Surrogate-model predictions

Task: estimate the ML-HSE06 result for an interstitial H atom adjacent to a single Fe interstitial in bixbyite In2O3 (Ia-3).
Answer: energy lowering upon pairing, Fe_i(0) + H_i(+1) → Fe_i–H_i(+1) 0.28 eV

Task: estimate the ML-estimated r2SCAN result for interstitial Ga [+3] in SiO2 (α-quartz).
Answer: migration energy 0.18 eV

Q: What does surrogate HSE06 give for a complex of a lutetium atom occupying a hafnium site and an extra, interstitial copper atom in polar orthorhombic HfO2?
A: The complex binding energy, Lu_Hf(-1) + Cu_i(-1) → Lu_Hf–Cu_i(-2) is 0.15 eV.

Q: What does ML-estimated r2SCAN give for Ge interstitial in the +1 charge state in Si2N2O (Cmc21) (orthorhombic)?
A: The migration barrier is 0.71 eV.